Estimates, from a fitted model

# ML-estimated forbidden gap [eV]; ML-estimated bulk modulus [GPa]
CaV$_{0.22}$P$_{1.78}$O$_{6}$: 3.46 64
RbAg5As2Se8: 1.34 30
Ho$_{3}$I$_{5}$Rb$_{2}$Se$_{3}$: 2.64 19
MnSSe: 1.67 60
hexagonal Mo$_{0.74}$W$_{0.26}$S$_{0.28}$Se$_{1.72}$ (P6$_{3}$/mmc): 1.63 49
BCsF$_{2}$O$_{3}$Zn$_{2}$: 6.11 34
KZn2Bi0.03Sb0.97O5: 3.26 80
Cd4Co0.005GeSe0.01S5.99: 2.50 46
S$_{8}$Sb$_{2}$Zn$_{3}$: 2.16 29
CdP4Si2Sr: 1.99 69
YbCr$_{0.6}$Mg$_{1.4}$Sb$_{2}$: 0.38 45
Bi$_{1.9}$Ga$_{0.1}$S$_{2}$Se: 0.79 41
monoclinic Ge$_{4}$O$_{17}$Sc$_{6}$ (P2/c): 5.72 150
BiSBr$_{0.94}$Cl$_{0.06}$: 1.91 27
CoSb$_{2.9}$Bi$_{0.1}$: 0.21 100
BiCs$_{2}$EuS$_{4}$: 1.67 28
I$_{6}$OSe$_{2}$: 1.32 11
BrHoS: 3.71 26
Sr3Al2As4 (Pnnm): 1.58 49